Surrogate-model predictions

{"formula": "YScO₃(001) [Pnma] with a CaSnO₃(101̄4) [R3̄] overlayer", "xc": "ML-r2SCAN+rVV10", "work of separation [J/m²]": 2.5}